Calculated results with some random noise added

Crystal & Space group & Case & Functional & Remark & Binding energy E$_b$ (neutral defects, positive if bound) [eV] \\
\hline
zinc-blende InP & F-43m & Cd on In's site next to a vacancy of In & approximate DFT-HSE06 & Cd_In–v_In(0) can rearrange into a lower defect; the host may rearrange around Cd_In–v_In(0); Cd_In–v_In can rearrange into a lower defect; v_In(0) can rearrange into a lower defect; the host may rearrange around v_In(0); v_In can rearrange into a lower defect & 1.79 \\